loellingite FeAs2 (010) with a cubic BaZrO3 (110) overlayer / ML-r²SCAN+rVV10 / interface dipole -1.31 eV
Si2MgCl5 in I4mm, #107 / ML-r²SCAN+U+rVV10 shifted to the HSE06 gap / Δn (long-wavelength limit) 0.149